Neural-network predictions

ML-r2SCAN+rVV10 predicts that BaMnAsF [P21] has a mean electron mass of 1.94 electron masses.

ML-r²SCAN predicts that Ta in Al at 550 K has a free energy of segregation to grain boundaries of -0.32 eV.

an ML model of the study of a defect (r2SCAN, against HSE06's band edges) gives H in an interstitial position (Hᵢ) in GaAl₂BO₆ [Pnma] (remark: further charges may be stable) a defect's formation energy in mid-gap, under the growth that favours it of 1.43 eV.

ML-r²SCAN predicts that BiSc2O2(PO4) [C2/c] has a hole mass of 3.18 m_e.

ML-r2SCAN+rVV10 gives the (111) surface of TeS2O6 [Pa-3] an ionization potential of 7.34 eV.

ML-DD-RSH-CAM gives a P vacancy (VP) in PrPS [Pnma] (remark: further charges may be stable; 4f levels left out) a transition level above valence band (+1/0) of 0.23 eV.

ML-r²SCAN gives Ni₃Ge₄ [C2/m] a plasma frequency of 4.81 eV.

ML-r²SCAN gives Tm₂Mo₂C₃ [C2/m] a shear modulus of 106 GPa.

ML-r2SCAN+rVV10 gives the (100) surface of K3Ti4Mn2Cr6Te24 [P1] a surface energy of 0.27 J/m².

ML-r2SCAN+rVV10 with HSE06 band edges gives Ni(001)/InTaO₄(010) an electron barrier of 1.78 eV.

ML-r²SCAN gives Sc3GaTe6 [Cmc21] an electronic permittivity by r2SCAN of 11.9.

ML-r2SCAN+rVV10 with HSE06 band edges gives Pmc2₁ ScAlN₂(100) [wurtzite (11-20)] deposited on Pca2₁ ZrO₂(100) a valence offset (film less substrate) of 2.03 eV.

ML-r²SCAN gives amorphous SiO2/HfO2 with an oxide layer of Al, at 3.6×10¹⁴ cations/cm² (remark: a learned potential made the glass; this method failed a lab check; the HfO2 is largely crystalline) a threshold shift of 0.200 V.

ML-r2SCAN+rVV10 predicts that TeNpSnBr₆ [P312] has a hole mass of 2.09 m_e.

ML-r²SCAN predicts that KBaTaTiSi₉N₁₆ [P1̄] has an energy of formation of -1.32 eV per atom.

ML-r2SCAN+U gives Y₂MgZnS₆ [R3̄] a shear modulus of 20.3 GPa.

ML-HSE predicts that an As vacancy (VAs) in ordered InAs₀.₇₅P₀.₂₅ [P1̄] (remark: further charges may be stable) has a transition level above valence band (0/-1) of 0.76 eV.

ML-r2SCAN+rVV10 with HSE06 band edges predicts that Fm-3m Mg2Si(110) on R-3m AgScO2(01-12) has a valence offset (film less substrate) of 2.52 eV.

ML-r²SCAN gives a (100)-oriented surface of Ti₂B [P4₂/mnm] a work function of 3.61 eV.

ML-r²SCAN predicts that a dilute Zr solute in Ru [P63/mmc] has a heat of solution from its element of -0.27 eV.

ML-r²SCAN predicts that Sr₂CaIr₂ [P3m1] has an energy of formation of -0.18 eV per atom.

ML-r2SCAN+rVV10 with HSE06 band edges predicts that Pca21 HfO2(110) on Fm-3m LiF(100) has a valence offset (film less substrate) of 3.02 eV.

ML-r2SCAN+rVV10 gives La5Y3Se8 [R-3m] a plasma frequency of 5.10 eV.

ML-r²SCAN predicts that a (0001)-oriented surface of Mo₂ReIr₂B₃ [P3m1] has a surface energy of 2.17 J/m².